Machine-learning estimates, not calculations

[ML-predicted r2SCAN+rVV10] P6_3/mmc Ti2AlC(0001)/Fm-3m Pt(100) stack: work of separation = 6.44 J m⁻²
[ML-predicted r2SCAN+rVV10] P6/mmm LaZn5(0001)/Pm-3m ScRh3(110) stack: work of separation = 3.81 J m⁻²
[ML-predicted r2SCAN+rVV10] Cmce Bi2TeO6(110)/R-3m B6O(10-11) stack: work of separation = 3.66 J m⁻²
[ML-predicted r2SCAN+rVV10] I-42d AgInTe2(110)/F-43m HfPdSn(110) stack: work of separation = 1.97 J m⁻²